N substituting for S (N_S) in Na₂PtS₂ [Cmc2₁, No. 36] was studied in ML-hybrid DFT (HSE06) (remark: further charges may be stable), where its (0/-1) charge transition level above the VBM equals 1.78 eV.